Learned estimates of DFT results for real and hypothetical materials

formula  space group  method  static k value
BiCu2SbS4  P21/c  ML-r²SCAN and r²SCAN+rVV10  26.6
monoclinic Li5Fe5Si2Ge3Se8O12  Pc  ML-r²SCAN+U and HSE06  7.8
CsRbZrTe3  P21/c  ML-DFT-r2SCAN  13.0
hexagonal KNaHg2Te3  P6_3mc  ML-r²SCANh  15.6
cubic ordered Mg0.9375Zn0.0625S  Im-3m  ML-r²SCAN and r²SCAN+rVV10  15.3
trigonal ordered Cd0.2Zn0.8S  P3m1  ML-r²SCAN and r²SCAN+rVV10  8.5
monoclinic Mg2VWO6  P2_1/c  ML-r²SCAN+U and HSE06  22.5
NiVO3  Pnma  ML-r²SCAN+U, with HSE06's ε∞  23.8
cubic In2WN4  Fd-3m  ML-DFT-r2SCAN  20.5
Na2SnSe3  P21/c  ML-r²SCAN and HSE06  9.3
monoclinic TlTaO2F2  Pc  ML-r²SCAN+rVV10  38.0
Na2In2Se3S  C2  ML-r²SCAN and r²SCAN+rVV10  7.9
monoclinic Si(SO4)2  C2/c  ML-r²SCAN+rVV10 and HSE06  4.08
CdAlPSe  P-1  ML-DFT-r2SCAN  9.9
triclinic CaCoGeTeAs2O8  P-1  ML-r²SCAN and HSE06  8.9
monoclinic CrCdP7PbO22  C2  ML-r²SCAN+U and HSE06  7.8
perovskite YScO3  -  ML-DFT-r2SCAN  26.3
rhombohedral K2TlBiF6  R3  ML-r²SCAN+U and HSE06  10.8
monoclinic CuZn2O3  P2/m  ML-DFT-r2SCAN  12.3
BiS2  C2/m  ML-r²SCAN and r²SCAN+rVV10  48.6
defect chalcopyrite ZnIn2Te4  -  ML-r²SCAN and r²SCAN+rVV10  11.6
monoclinic CuLaTi2O8  C2/c  ML-DFT-r2SCAN  30.3
tetragonal Hg5In2S8  I-4m2  ML-DFT-r2SCAN  18.3
Cd8Te4Se3S  I-42d  ML-r²SCANh  10.0